Approximate values from a learned model for known or invented materials (not simulated directly)

crystal & symmetry & system & theory & remark & result \\
\hline
melt-quenched amorphous Si₀.₁₇Sb₀.₂₁Te₀.₆₂ & - & - & ML-r2SCAN+rVV10 & a learned potential made the glass & Young's modulus 18.2 GPa \\
Na3GaO3 & I-43m & Cr on Ga's site & ML-hybrid DFT (HSE06) & further charges may be stable & transition level above valence band (0/-1) 4.26 eV \\
Ca2SnAl & Amm2 & - & ML-DFT (r2SCAN) & - & bulk modulus 40.9 GPa \\
PdSn₃/aluminum phosphide (001) interface & - & - & ML-r2SCAN with HSE06 band edges & this method failed a lab check & electron barrier 0.76 eV \\
Mn on amorphous HfO2 & - & - & ML-DFT (r2SCAN) & a learned potential made the glass & unrelaxed work of separation 2.91 J/m² \\
BaLi2MgCr2Re2O16 & P-1 & - & ML-DFT (r2SCAN) & - & static dielectric constant 7.2 \\
Ti₃HfC₄ & Fdd2, #43 & - & ML-DFT (PBEsol) & - & phonon-limited resistivity at 300 K 17.0 μΩ cm \\
Zr₅MgCe₂N₁₀(010) & Cm, #8 & - & ML-DFT (r2SCAN) & - & surface energy 1.79 J/m2 \\
Cu(S) alloy at 400 K & - & - & ML-DFT (r2SCAN) & - & free energy of segregation to grain boundaries -1.04 eV \\
Pd₅B₂(100)/manganese telluride (10-12) interface & - & - & ML-r2SCAN+rVV10 with HSE06 band edges & this method failed a lab check & electron barrier 0.80 eV \\
melt-quenched amorphous Ga₀.₁₁Si₀.₁₈Se₀.₇₁ & - & - & ML-r2SCAN+D3 & a learned potential made the glass & formation energy -0.34 eV/atom \\
Er2Pt on ZnTe(001) & - & - & ML-DFT (r2SCAN) & - & interface energy -0.56 J/m² \\
melt-quenched amorphous Ta₀.₈₇Ge₀.₀₈Ti₀.₀₅O₂.₄₃ & - & - & ML-r2SCAN+rVV10 & a learned potential made the glass & Young's modulus 91 GPa \\
AlInAg₂Se₄ & C2/m, #12 & - & ML-hybrid DFT (HSE06) & - & electronic permittivity 7.40 \\
Bi₃ONS₂ & C2/m, #12 & - & ML-DFT (r2SCAN) & without LO-TO splitting & highest zone-center phonon frequency 772 cm-1 \\
Li4Pd2InSn & I-42d & - & ML-DFT (r2SCAN) & - & estimated band gap 0.00 eV \\
lanthanum gallate (120)–platinum(001) interface & - & - & ML-r2SCAN+rVV10 & this method failed a lab check & work of separation 1.54 J/m² \\
HgMnTl₂F₆ & C2/m, #12 & - & ML-r2SCAN+rVV10 & - & mean electron effective mass 0.69 m_e \\
Cu₃Si₂ & R-3c, #167 & - & ML-DFT (r2SCAN) & - & shear modulus 43.4 GPa \\
Ba₁₂La & I4/mmm, #139 & - & ML-DFT (r2SCAN) & without LO-TO splitting & highest zone-center phonon frequency 132 cm-1 \\
cadmium/c-BN(001) interface & - & - & ML-DFT (r2SCAN) & - & interface energy 4.91 J/m² \\
KLaO₂(0001)/praseodymium oxyiodide (001) & - & - & ML-r2SCAN+rVV10 & this method failed a lab check & work of separation 0.14 J/m² \\
a-Nb₀.₆Hf₀.₄O₂.₃/SiGe insulator-semiconductor interface & - & - & ML-r2SCAN with hybrid band edges & a learned potential made the glass; this method failed a lab check & electron barrier 0.75 eV \\
NaUSeO5 & C2/c & - & ML-r2SCAN+U & - & estimated band gap 2.11 eV \\
Sn3Au on amorphous ZrO2 & - & - & ML-DFT (r2SCAN) & a learned potential made the glass; this method failed a lab check & effective work function 4.26 eV \\
amorphous Hf78Sc22 oxide & - & - & ML-r2SCAN+rVV10 & a learned potential made the glass & formation energy -3.75 eV/atom \\
Sr2CoTcO6 & P-1 & - & ML-r2SCAN+U+rVV10 & - & formation energy -2.34 eV/atom \\
Mg₄Nb₂O₉(0001)/silicon(110) heterojunction, lattice match 2 & - & - & ML-r2SCAN+rVV10 with HSE06 band edges & - & valence offset (film less substrate) -1.91 eV \\
amorphous Si74Sc19Ti7 oxynitride with 20% N & - & - & ML-DFT (r2SCAN) & a learned potential made the glass & formation energy -2.64 eV/atom \\
CaBa₂TeO₆(010) & P2₁/c, #14 & - & ML-DFT (r2SCAN) & - & surface energy 1.25 J/m2 \\
lithium metavanadate & P4/mbm, #127 & - & ML-DFT (r2SCAN) & - & hole mass 3.00 m_e \\
Ga₀.₁₂₅Al₀.₈₇₅As/Zn₀.₈₇₅Hg₀.₁₂₅Se interface grown on ZnSe(001) & - & - & ML-HSE06 with spin–orbit coupling & this method failed a lab check & electron barrier from the first layer into the second -0.45 eV \\